Estimates, from a fitted model

For each compound: ML-estimated average volume per atom [Å³]; ML-estimated Debye temperature [K]; ML-estimated highest Γ-point phonon frequency [meV]; ML-estimated compression modulus [GPa]
C8K5NiS3Se2 = 22.5 219 231 21.4
GaKNi2O4 = 13.15 389 88.1 86
BaNiP2O7 = 12.75 409 153 61
O4RbSrV = 16.80 316 111 49.1
BaLiGaF6 = 13.33 340 75.3 53
Sr5LaBrO11 (P21/c) = 16.01 377 85.5 93
Se2Co0.9Ni0.1 = 17.02 330 35.2 93
AlTa = 16.43 365 51.0 176
Ba3La4O9 = 18.79 312 70.4 88
CdCl3N3S4 = 22.6 173 153 12.6
CsF10Sm3 = 15.63 296 59.9 65
Cs2Sn0.98Te0.02Cl6 = 31.0 130 38.5 9.9
O7Pr2Ti2 = 12.41 500 95.8 169
LiAgH4S6Mo (Pbca) = 17.94 212 232 18.5
Ag2CClNO4Se = 15.58 167 206 26.0
AlH7O3Se2 = 12.61 276 389 17.7